Approximate values from a learned model for materials that may not exist (not simulated directly).

When YCoO2(O2) (Cm) (temperature: 300) is calculated with ML-r²SCAN, the mean lattice thermal conductivity with one isotope of each element at 300 K by the Boltzmann equation in r2SCAN is 10.2 W/(m K).
When GeO₇Sm₂Sr₂ (P-1) (T = 300 K) is calculated with ML-r²SCAN, the isotopically pure lattice thermal conductivity is 1.92 W/(m K).
When Hf₂N₂S (P-3m1) is calculated with ML-r²SCAN+rVV10, the mean lattice thermal conductivity with one isotope of each element at 300 K by the Boltzmann equation in r2SCAN is 16.8 W/(m K).
When Bi₃Rb₂Sb₅Se₄Te₁₂ (C222₁) (T = 300 K) is calculated with ML-r²SCAN+rVV10, the isotopically pure lattice thermal conductivity is 0.39 W/(m K).
We ran ML-r²SCAN on AgCd₂GaO₄ (I-42m) (T = 300 K) and found that its isotopically pure lattice thermal conductivity is 1.13 W/(m K).
When CsRh₅S₈ (C2/m) (T = 300 K) is calculated with ML-r²SCAN+rVV10, the isotopically pure lattice thermal conductivity is 4.0 W/(m K).
We ran ML-r²SCAN on AcCs₂EuS₈Si₂ (Ima2) (T = 300 K) and found that its isotopically pure lattice thermal conductivity is 0.67 W/(m K).
When Ca2Zr2BRu2O12 (P-1) (at 300 K) is calculated with ML-r²SCAN, the isotopically pure lattice thermal conductivity is 3.8 W/(m K).
We ran ML-r²SCAN on Li3Al2GaSi6C9 (P63/mmc) and found that its mean lattice thermal conductivity with one isotope of each element at 300 K by the Boltzmann equation in r2SCAN is 26.4 W/(m K).
We ran ML-r²SCAN+rVV10 on As₁₀Ge₃Rb₁₀Sn₂ (P-6) and found that its mean lattice thermal conductivity with one isotope of each element at 300 K by the Boltzmann equation in r2SCAN is 0.45 W/(m K).
When B₂Gd₃O₉Y (Immm) is calculated with ML-r²SCAN, the mean lattice thermal conductivity with one isotope of each element at 300 K by the Boltzmann equation in r2SCAN is 3.17 W/(m K).
When RbS₂Tm (R-3m) (T = 300 K) is calculated with ML-r²SCAN+rVV10, the isotopically pure lattice thermal conductivity is 5.0 W/(m K).
We ran ML-r²SCAN+rVV10 on S₅SbSc₂ (Imm2) (temperature: 300) and found that its mean lattice thermal conductivity with one isotope of each element at 300 K by the Boltzmann equation in r2SCAN is 3.05 W/(m K).
When AsBe₇Ge₇Sb₁₅ (P-1) is calculated with ML-r²SCAN+rVV10, the mean lattice thermal conductivity with one isotope of each element at 300 K by the Boltzmann equation in r2SCAN is 23.4 W/(m K).
When Ag₄Se₃ (Pnnm) is calculated with ML-r²SCAN+rVV10, the mean lattice thermal conductivity with one isotope of each element at 300 K by the Boltzmann equation in r2SCAN is 0.44 W/(m K).
We ran ML-r²SCAN on RbS₃Ta (P4mm) (temperature: 300) and found that its mean lattice thermal conductivity with one isotope of each element at 300 K by the Boltzmann equation in r2SCAN is 2.37 W/(m K).